Surrogate-model predictions

crystal, method, remark, work of separation [J/m2]
film of hexagonal InN(10-10) on cubic Rb2Te(110), ML-predicted r²SCAN+rVV10, -, 0.97
film of CsCl-type YbIn(100) on orthorhombic PtGeSe(010), ML-predicted r²SCAN+rVV10, this method failed a lab check: work of separation, 2.13
film of fcc Co(100) on cubic RhSi(100), ML-predicted r²SCAN+rVV10, -, 3.71
film of tetragonal KInTe2(110) on hexagonal SrCuAs(10-12), ML-predicted r²SCAN+rVV10, -, 0.96
film of bcc Ta(100) on tetragonal Nb4N5(001), ML-predicted r²SCAN+rVV10, -, 3.71
Pm-3m CoGa(110) on Fm-3m Ba2MgWO6(111), ML-predicted r²SCAN+rVV10, this method failed a lab check: work of separation, 0.8
film of cubic MnSe(100) on monoclinic PaOBr3(10-1), ML-predicted r²SCAN+rVV10, -, 0.37
film of hexagonal WC(10-10) on cubic MgRh2O4(110), ML-predicted r²SCAN+rVV10, this method failed a lab check: work of separation, 2.96
film of cubic ScSe(100) on tetragonal Bi2OS2(001), ML-predicted r²SCAN+rVV10, this method failed a lab check: work of separation, 1.11
film of hexagonal Cr2AlC(0001) on NaTl-type LiGa(111), ML-predicted r²SCAN+rVV10, -, 2.85
film of orthorhombic YSi(001) on γ′-Cu3Al(001), ML-predicted r²SCAN+rVV10, -, 2.2
Fd-3m CoCr2O4(100) on Ibam SiSe2(010), ML-predicted r²SCAN+rVV10, -, 0.47
Ag(001)–BaWO4(001) (scheelite type) interface, ML-predicted r²SCAN+rVV10, this method failed a lab check: a work of adhesion's change between two substrates, 0.5
R32 Ni3Se2(01-12) on P6222 NbSi2(10-10), ML-predicted r²SCAN+rVV10, -, 2.05
film of cubic SiC2N4(110) on tetragonal AlGaAs2(100) [zincblende (110)], ML-predicted r²SCAN+rVV10, -, 0.9
film of rhombohedral Bi3Se4(0001) on monoclinic Ba2Bi2O5(10-1), ML-predicted r²SCAN+rVV10, this method failed a lab check: work of separation, 0.27